Rough figures, taken from calculations and perturbed at random

* bixbyite indium(III) oxide, diffusion of the Fe_In-V_In complex, 3- charge state, unpaired electrons: 5: approximate HSE06 hybrid DFT Em (3D) 1.48 eV
* 4H-SiC (P63mc), P on C's site next to vanadium (V, which isn't a vacancy) on Si's site: approximate HSE06 hybrid DFT charge-state transition level (2+/+) referenced to the VBM 0.86 eV
* C (Fd-3m), Al on C's site next to a vacancy of C: approximate HSE06 hybrid DFT (remark: Al_C–v_C(-3) may not be converged) E_bind (> 0 is attractive) for Fermi energy at the conduction band edge 7.52 eV
* zincblende gallium arsenide, Ag_i migration, 1+ charge state: approximate HSE06 hybrid DFT Em (3D) 0.15 eV
* zincblende zinc sulphide, vacancy on the S sublattice paired with a substitutional Al impurity at the Zn site (V_S–Al_Zn): approximate HSE06 hybrid DFT E_bind (> 0 is attractive) for Fermi energy at the conduction band edge 1.36 eV
* bixbyite yttria, O self-interstitial paired with a substitutional Ge impurity at the Y site (O_i–Ge_Y): approximate HSE06 hybrid DFT E_bind (> 0 is attractive) for neutral defects 2.91 eV
* corundum (aluminum oxide), vacancy on the O sublattice paired with a substitutional La impurity at the Al site (V_O–La_Al): approximate HSE06 hybrid DFT E_bind (> 0 is attractive) for (La_Al–V_O)^{•} from La_Al^{×} + V_O^{•} 1.89 eV
* low quartz (silica), interstitial Cu atom paired with a substitutional Sn impurity at the Si site (Cu_i–Sn_Si): approximate HSE06 hybrid DFT charge-state transition level (2+/+) referenced to the VBM 1.1 eV
* rhombohedral perovskite LAO, vacancy on the O sublattice paired with a vacancy on the La sublattice (V_O–V_La): approximate HSE06 hybrid DFT charge-state transition level (2-/3-) referenced to the VBM 4.6 eV
* β-gallium(III) oxide, substitutional N impurity at the O site paired with a substitutional Be impurity at the Ga site (N_O–Be_Ga): approximate HSE06 hybrid DFT (remark: Be_Ga–N_O(+6) has rearranged away from the named sites; the host may rearrange around Be_Ga–N_O(+6); Be_Ga–N_O(+6) may not be converged; Be_Ga–N_O(+4) has rearranged away from the named sites; Be_Ga–N_O(+4) may not be converged; the host may rearrange around Be_Ga–N_O(+4)) charge-state transition level (6+/4+) referenced to the VBM 0.66 eV
* fluorite-type calcium fluoride, Be_i migration, 2+ charge state: approximate r2SCAN meta-GGA Em (3D) 1.13 eV
* baddeleyite-type hafnia, substitutional Si impurity at the Hf site paired with a substitutional Lu impurity at the Hf site (Si_Hf–Lu_Hf): approximate HSE06 hybrid DFT E_bind (> 0 is attractive) for (Lu_Hf–Si_Hf)′ from Lu_Hf′ + Si_Hf^{×} 0.4 eV
* zincblende indium phosphide (F-43m, cubic), substitutional Be impurity at the In site paired with a substitutional Be impurity at the In site (Be_In–Be_In): approximate HSE06 hybrid DFT (remark: the host may rearrange around Be_In–Be_In(0)) E_bind (> 0 is attractive) for (Be_In–Be_In)^{×} from Be_In′ + Be_In′ + 2 h⁺ 0.26 eV
* monoclinic HZO (HfZrO4) (Pc, monoclinic), vacancy on the Hf sublattice paired with a substitutional Ta impurity at the Hf site (V_Hf–Ta_Hf), alloy with ordered site occupancy: approximate HSE06 hybrid DFT (remark: the host may rearrange around Ta_Hf–v_Hf(0); v_Hf(0) can rearrange into a lower defect; the host may rearrange around v_Hf(0); v_Hf can rearrange into a lower defect) E_bind (> 0 is attractive) for neutral defects 3.64 eV
* monoclinic IGZO (InGaZnO4) (P2/m, monoclinic), vacancy on the In sublattice paired with a substitutional Mg impurity at the Zn site (V_In–Mg_Zn), alloy with ordered site occupancy: approximate HSE06 hybrid DFT (remark: Mg_Zn–v_In(-3) can rearrange into a lower defect; Mg_Zn–v_In can rearrange into a lower defect) E_bind (> 0 is attractive) for (Mg_Zn–V_In)′′′ from Mg_Zn^{×} + V_In′′′ 0.01 eV
* wurtzite GaN (P63mc), B on Ga's site next to B on Ga's site: approximate HSE06 hybrid DFT charge-state transition level (+/0) referenced to the VBM 1.41 eV
* cubic magnesium oxide (MgO) (Fm-3m, cubic), vacancy on the Mg sublattice paired with a substitutional Ti impurity at the Mg site (V_Mg–Ti_Mg): approximate HSE06 hybrid DFT E_bind (> 0 is attractive) for Fermi energy at mid-gap 2.02 eV
* wurtzite AlN (P63mc), C on N's site next to Zr on Al's site: approximate HSE06 hybrid DFT (remark: C_N–Zr_Al(+4) may not be converged) E_bind (> 0 is attractive) for (C_N–Zr_Al)^{••••} from C_N^{•••} + Zr_Al^{•} -0.23 eV
* h-BN (P63/mmc), B on N's site next to B on N's site: approximate HSE06 hybrid DFT (remark: B_N(+1) may not be converged) E_bind (> 0 is attractive) for (B_N–B_N)^{•} from B_N^{×} + B_N^{•} 3.13 eV
* diamond-cubic Ge (Fd-3m), Sn on Ge's site next to interstitial H: approximate HSE06 hybrid DFT E_bind (> 0 is attractive) for (Sn_Ge–H_i)′ from Sn_Ge^{×} + H_i′ 0.41 eV
* zincblende aluminum arsenide (F-43m, cubic), substitutional C impurity at the As site paired with a substitutional C impurity at the As site (C_As–C_As): approximate HSE06 hybrid DFT E_bind (> 0 is attractive) for (C_As–C_As)′′ from C_As′ + C_As′ 0.14 eV
* rutile germania, vacancy on the Ge sublattice paired with a substitutional F impurity at the O site (V_Ge–F_O): approximate HSE06 hybrid DFT (remark: F_O–v_Ge can rearrange into a lower defect; v_Ge can rearrange into a lower defect) E_bind (> 0 is attractive) for (F_O–V_Ge)′′ from F_O^{•} + V_Ge′′′ 2.8 eV
* diamond cubic silicon (Fd-3m, cubic), interstitial Co atom paired with a substitutional B atom (Co_i–B_Si): approximate HSE06 hybrid DFT E_bind (> 0 is attractive) for Fermi energy at mid-gap 0.33 eV
* anatase titanium dioxide, Ag_i migration, 2+ charge state, unpaired electrons: 1: approximate r2SCAN meta-GGA Em (3D) 0.4 eV